Compound & Space group & Theory & Electronic polarisability [Å³ per formula unit] \\
\hline
Sc$_2$UO$_6$ & P$\bar{3}$1m & ML-r²SCAN+U and HSE06 & 14.5 \\
CaBe$_2$CrN$_4$ & Pmn2$_1$ & ML-r²SCAN & 12.6 \\
Rb$_2$Ba$_3$SiH$_{12}$N$_8$ & P1 & ML-HSE06 & 33.3 \\
Ag2CaSiS4 & I-42m & ML-HSE06 & 25.3 \\
LiIrSO & P-1 & ML-HSE06 & 8.4 \\
TiNBr & Pmmn & ML-HSE06 & 8.9 \\
BaMnCr$_2$O$_8$ & R$\bar{3}$ & ML-HSE06 & 19.5 \\
Th3P4 & I-43d & ML-r²SCAN & 32.6 \\
YLuB$_4$O$_{10}$ & C2/c & ML-r²SCAN & 18.3 \\
AgV2O5 & Cmc21 & ML-r²SCAN+U and HSE06 & 15.1 \\
Zn$_3$SrMg$_4$F$_{16}$ & Cm & ML-r²SCAN & 18.6 \\
Ca$_3$Sc(BO$_3$)$_3$ & R$\bar{3}$ & ML-r²SCAN & 17.9 \\
PdH$_2$Mo$_4$O$_{14}$ & P2$_1$/c & ML-HSE06 & 34.4 \\
Zn$_3$NiC$_8$O$_{16}$ & P$\bar{4}$m2 & ML-r²SCAN+U and HSE06 & 26.7 \\
PuV$_3$O$_{10}$ & P$\bar{1}$ & ML-r²SCAN+U and PBEsol+U & 28.8 \\
LaLiOS & P4/nmm & ML-HSE06 & 8.7 \\
La$_2$CuTiO$_6$ & C2/m & ML-PBEsol+U & 18.9 \\
Hf(SeO$_4$)$_2$ & Pnma & ML-r²SCAN & 15.3 \\
Hg$_2$BiTaO$_6$ & R$\bar{3}$ & ML-HSE06 & 21.2 \\
B(HCO$_2$)$_3$ & R3m & ML-r²SCAN & 10.1 \\
BiCuW2O8 & P-1 & ML-HSE06 & 22.0 \\
Zn$_2$SeS & P2$_1$/m & ML-HSE06 & 12.1 \\
FrBi(SeO$_4$)$_2$ & R$\bar{3}$ & ML-r²SCAN & 21.9 \\
C$_5$H$_8$FNO$_2$ & P2$_1$2$_1$2$_1$ & ML-HSE06 & 10.1 \\
Ba2VSe4 & F222 & ML-r²SCAN+U+rVV10 and HSE06 & 32.7 \\
Ca$_2$Ru$_3$O$_8$ & C2/m & ML-HSE06 & 23.8 \\
Ca$_3$CrO$_6$ & Cmc2$_1$ & ML-r²SCAN & 16.6 \\
K$_9$Mn$_2$SnF$_{15}$ & P2$_1$ & ML-r²SCAN+U and HSE06 & 30.2 \\
Sr$_3$Cu$_2$Sc$_2$O$_5$S$_2$ & I4/mmm & ML-HSE06 & 28.2 \\
La$_2$SbAgS$_5$ & Pnma & ML-HSE06 & 35.0 \\
Ba3MnGe6N6O7 & R-3c & ML-r²SCAN & 40.7 \\
Ca$_{16}$Mg$_7$WBi$_{16}$ & P1 & ML-r²SCAN and r²SCAN+rVV10 & 85 \\